# Surrogate-model predictions for known or invented materials

With ML-r2SCAN+rVV10, we obtain for Sn (100) bonded to CaF2 (110) (remark: this method failed a lab check) a work of separation of 0.33 J/m². Calculations on the scandium molybdenum boride Sc2MoB6 (space group #35) with ML-DFT (PBEsol) yield a resistivity at 300 K of 16.3 μΩ cm. With an ML model of a dielectric-dependent hybrid with spin–orbit coupling, we obtain for the junction between KTa0.5Nb0.5O3 and Ba0.5Pb0.5TiO3, strained to LaScO3 (001) (remark: this method failed a lab check) an electron barrier from the first layer into the second of 0.04 eV. Calculations on VPt3 on F-terminated diamond(110) with ML-DFT (r2SCAN) yield an interface energy of -2.69 J/m². Calculations on ordered YSe0.5S0.5 (space group #59) with ML-r2SCAN+rVV10 yield a plasma frequency of 4.15 eV. Calculations on intermetallic LaHfPt (space group #139) with ML-DFT (r2SCAN) yield a plasma frequency of 3.80 eV. Calculations on the junction between AlP and AlAs0.5625P0.4375, strained to GaAs (001) with ML-HSE06 with spin–orbit coupling (remark: this method failed a lab check) yield an electron barrier from the first layer into the second of 0.23 eV. With an ML model of a learned potential, we obtain for amorphous GeAlON (30.3 at.% Ge, 7.6 at.% Al, 42.2 at.% O and 19.9 at.% N) a density of 3.71 g/cm³. Calculations on a F atom occupying a Se lattice site in CuSnAsSe3 (space group #11) (at the chemical potential limit most favorable to the defect) with ML-r2SCAN with HSE06 band edges (remark: further charges may be stable) yield a formation energy with Fermi level in mid gap of 1.01 eV. Calculations on the (0001) surface plane of gadolinium tin bromide Gd2SnBr2 (space group #164) with ML-r2SCAN+rVV10 yield an ionization potential of 4.31 eV. With ML-DFT (r2SCAN), we obtain for the (151) surface plane of calcium hafnium thorium selenide Ca3Hf2Th3Se9 (space group #65) a surface energy of 0.52 J/m². With ML-r2SCAN+rVV10, we obtain for the (110) surface of CaY3ZnRh3 (space group P4/mmm) a surface energy of 1.31 J/m². Calculations on amorphous hafnium lanthanum calcium oxide (Hf0.93La0.06Ca0.01O1.96) with ML-r2SCAN+rVV10 (remark: a learned potential made the glass) yield a density of 9.25 g/cm³. With ML-DFT (r2SCAN), we obtain for the largely disordered Al3Ni/a-Al2O3 interface, with 7 interfacial O atoms per nm² (remark: a learned potential made the glass) a unrelaxed work of separation of 2.87 J/m². With ML-r2SCAN with HSE06 band edges, we obtain for a native O interstitial in sodium tin oxide Na4SnO4 (space group #2) (remark: further charges may be stable) a transition level above valence band (0/-1) of 2.51 eV. With ML-DFT (r2SCAN), we obtain for the calcium neptunium oxide Ca3NpO6 (space group #148) an electronic permittivity of 3.65. With ML-r2SCAN+rVV10, we obtain for amorphous lanthanum zirconium hafnium oxide (Zr/(La+Zr+Hf) = 0.28, Hf/(La+Zr+Hf) = 0.26) (remark: a learned potential made the glass) a density of 6.80 g/cm³. With ML-DFT (r2SCAN), we obtain for amorphous boron lanthanum niobium zirconium oxide (La/(B+La+Nb+Zr) = 0.17, Nb/(B+La+Nb+Zr) = 0.15, Zr/(B+La+Nb+Zr) = 0.11) (remark: a learned potential made the glass) a static dielectric constant of 11.9. Calculations on LiTi16Ta5N14O9 (space group #8) with ML-DFT (r2SCAN) yield an estimated band gap of 0.00 eV. With ML-r2SCAN+rVV10, we obtain for K5Na2Ag3Se4O6 (space group #14) an energy of formation of -1.17 eV per atom. With ML-RPBE, we obtain for the (110) surface plane of zirconium nitride ZrN (space group #225) an adsorption energy of N by RPBE of -0.04 eV. With ML-DFT (r2SCAN), we obtain for a dilute Ga dopant in Pd a heat of solution from its element of -2.02 eV. Calculations on largely disordered Hf3Pt on amorphous ZrO2 with 7 O/nm² between them with ML-DFT (r2SCAN) (remark: a learned potential made the glass; this method failed a lab check) yield an effective work function of 3.56 eV. With ML-r2SCAN+U, we obtain for NbAs2O6 (space group #1) a bulk modulus of 38.2 GPa. With ML-DFT (r2SCAN), we obtain for the barium platinum tantalum oxide BaPtTa2O8 (space group #147) (remark: without LO-TO splitting) a top optical phonon of 887 cm⁻¹. With ML-DFT (r2SCAN), we obtain for the Pt3Ru/a-HfO2 interface (remark: a learned potential made the glass; this method failed a lab check) an effective work function of 4.97 eV. With ML-r2SCAN+rVV10 with HSE06 band edges, we obtain for a film of ZrO2 (111) (Fm-3m) on Ga2O3 (100) (C2/m) a valence offset (film less substrate) of 0.16 eV. Calculations on ScIr on Ge(110) with ML-r2SCAN with HSE06 band edges (remark: this method failed a lab check) yield an electron barrier of 0.39 eV. Calculations on AgTeS4 (space group P2/c) with ML-hybrid DFT (HSE06) yield an estimated band gap of 0.00 eV. Calculations on V_{P} migration in RbNd2PTe2 (space group #164) (path: the easiest) with ML-HSE06 on a learned potential's paths yield a migration barrier of 1.82 eV. With an ML model of the study of adsorption in HSE06+D4 (starting from r2SCAN's structures), we obtain for the (114) surface of Au3Cd (space group I4/mmm) an adsorption energy of H by HSE06+D4 of 0.08 eV. With ML-DFT (r2SCAN), we obtain for the (11-20) surface plane of V4Ti3GeO14 (space group #166) a surface energy of 1.13 J/m².